Crystal & Space group & Case & Theory & Remark & Result \\
\hline
iron diphosphide (010) grown on rubidium hexachloroplumbate (111) & - & - & ML-r2SCAN+rVV10 with HSE06 band edges & - & valence band discontinuity ΔE_v (positive if higher in the film) 1.1 eV \\
non-crystalline 84.4SiO2-15.6La2O3 (mol%) & - & - & ML-r2SCAN+rVV10 & a learned potential made the glass & density ρ 3.6 g/cm³ \\
BaTi0.75Ge0.25O3/AgTaO3 on Sr0.5Ca0.5TiO3(001) & - & - & an ML model of a dielectric-dependent hybrid + spin-orbit coupling & this method failed a lab check & valence band discontinuity ΔE_v (positive if higher in the first layer) -0.5 eV \\
Li3Mn3Sn2 & #224 & (111)-oriented surface & ML-DFT-r2SCAN & - & surface energy σ 0.9 J m⁻² \\
Li6O7Sn2 & #15 & (10-1)-oriented surface & ML-DFT-r2SCAN & - & ionisation energy 5.6 eV \\
Au2NbPd & #123 & (101)-oriented surface & ML-DFT-r2SCAN & - & r2SCAN-calculated oxygen adsorption energy ΔE_O -1.5 eV \\
Cs8Hg4AlVTi2Te16 & P-42m & - & ML-r2SCAN+rVV10 & - & estimated energy band gap 0.7 eV \\
BNSb3 & #67 & - & ML-DFT-r2SCAN & - & bulk modulus B 33 GPa \\